ML estimates for known or invented materials (not simulated directly)

At the ML-HSE06 level, the (110) ZnV2Se6 surface (Pbcn) (from the bulk band edges) shows an ionization potential of 5.9 eV.

According to ML-r2SCAN, the HfO2/largely disordered LaNi interface, with 4.5 O/nm² at the interface (remark: a learned potential made the glass) has a work per unit area to separate the interface without relaxation of 3.5 J/m2.

According to ML-r2SCAN+rVV10 with HSE06 band edges, the 1L-α-In2Se3 (tetrahedral In down)/Cd(10-10) interface (remark: this method failed a lab check) has a Schottky barrier to the conduction band of 0.2 eV.

According to ML-r2SCAN+rVV10 with HSE06 band edges, a Fm-3m MgO(100)/P6_3/mmc BaNiO3(10-10) junction has a hole barrier from MgO into BaNiO3 of 0.5 eV.

According to ML-r2SCAN+rVV10, C5H3N2P2 (P2_1) has a hole effective mass of 4 m₀.

According to ML-r2SCAN with HSE06's shift, amorphous Al68Ti18Y14 oxide (remark: a learned potential made the glass; this method failed a lab check) has a predicted Tauc gap energy ET of 4.5 eV.

According to ML-B3LYP, W3MoB4Se11S (P-3m1) has an E_form of -0.6 eV atom⁻¹.

According to ML-r2SCAN+U, Fe(SO4)F (C2/c) (remark: without LO-TO splitting) has an ω_max(Γ) of 1193 cm-1.

At the ML-r2SCAN+rVV10 with HSE06 band edges level, WO3(010) with a RuAl(110) overlayer shows a Schottky barrier to the conduction band of -0.1 eV.

At the ML-r2SCAN level, a v(Co)^{×} center in Fe3Co6AlGe2 (Amm2) (Co-rich limit) shows a ΔEf of 0.8 eV.

At the ML-r2SCAN level, Cs2KAsO4 (P-1) shows a shear elastic modulus of 12 GPa.

At the ML-r2SCAN level, Co2MgSnSe4 (I-4) shows an E_form of -0.5 eV atom⁻¹.

At the ML-r2SCAN+rVV10 with HSE06 band edges level, a Pca2_1 HfO2(100)/Pnma LaRhO3(110) junction shows a hole barrier from HfO2 into LaRhO3 of -2.2 eV.

According to ML-r2SCAN+D3, amorphous Si0.13As0.29Te0.51Se0.07 (remark: a learned potential made the glass) has an energy of formation per atom of 0.0 eV atom⁻¹.

At the ML-r2SCAN+rVV10 level, P6_3mc GaN(11-20) covered by R-3m CdCl2(0001) (remark: this method failed a lab check) shows a work per unit area to separate the interface into two free surfaces of 0.3 J/m2.

At the ML-r2SCAN and r2SCAN+rVV10 level, silver orthothiophosphate (Pmn2_1) shows a static εr of 9.

According to ML-r2SCAN, Fe12CuPt15Au2 (Pm-3n) has a bulk modulus K of 215 GPa.

At the ML-r2SCAN+rVV10 with HSE06 band edges level, a Be(Pb) center in BePb4S5 (R3m) (growth conditions giving the lowest defect formation energy) (remark: further charges may be stable) shows a formation energy ΔEf with the Fermi level at the center of the bandgap of 0.7 eV.

According to ML-r2SCAN, the (131) surface of MnFe5 (Cmmm) has a r2SCAN-calculated adsorption energy E_ads for CO of -2.0 eV.

At the ML-HSE06 level, rhombohedral pyrochlore La3Zn2Sb3O14 shows an electronic dielectric constant of 3.9.

According to ML-HSE06, Ba2TeO3 (P-3) has a predicted band gap of 2.7 eV.

At the ML-r2SCAN+U level, Mn2VSbO6 (P-1) shows an E_form of -2.0 eV atom⁻¹.

According to ML-r2SCAN+rVV10 with HSE06 band edges, WO3(010) with a Fe(110) overlayer has a Schottky barrier to the conduction band of -0.1 eV.

According to ML-r2SCAN+U, MoFe(PO4)2 (R-3m) has a shear elastic modulus of 58 GPa.

At the ML-r2SCAN+rVV10 level, Fm-3m K2Te(111) covered by P6_3/mmc Cd(0001) (remark: this method failed a lab check) shows a work per unit area to separate the interface into two free surfaces of 0.4 J/m2.

According to ML-r2SCAN, CaVO4 (I4_1/a) has a static εr of 13.

According to ML-r2SCAN, K5AuO4 (C2/m) (at T = 300 K) has a lattice thermal conductivity without isotope scattering of 2.5 W/m-K.

According to ML-G0W0 with spin-orbit coupling, K2ZrZn14Ga14O38 (P-1) has a predicted band gap of 4.3 eV.

At the ML-r2SCAN+rVV10 with HSE06 band edges level, the 1L-InSe/Pt(100) interface (remark: this method failed a lab check) shows a Schottky barrier to the conduction band of 0.6 eV.

At the ML-r2SCAN level, a ScCu contact on ZnO(0001) shows a γ_int of -5.4 J/m2.

At the ML-r2SCAN with hybrid band edges level, the Hf0.8Al0.2O1.9/4H-SiC interface (remark: a learned potential made the glass; this method failed a lab check) shows a conduction band offset (Hf0.8Al0.2O1.9 relative to 4H-SiC) of 1.0 eV.

According to ML-r2SCAN, Pt in dilute solid solution in elemental ruthenium (P6_3/mmc) has a solution energy relative to the elemental solute of 0.1 eV.